compound, method, remark, n-type Schottky barrier [eV]
I4/mcm CuAl2(101) on I4122 CdAs2(110), ML-r²SCAN+rVV10 with HSE06 band edges, this method failed a lab check, 0.1
NiAl(110)/AlN(10−10) interface, ML-r²SCAN+rVV10 with HSE06 band edges, -, 3.0